hexagonal ScInS3 (space group P63cm), Va_Sc migration, ion charge: 3, path: the easiest; ML-r2SCAN on a learned potential's paths; migration barrier 1.4 eV
rhombohedral AlBO3 (space group R-3c); ML-r2SCAN, quasi-harmonic to first order; mean linear thermal expansion at 300 K by r2SCAN 5 10⁻⁶/K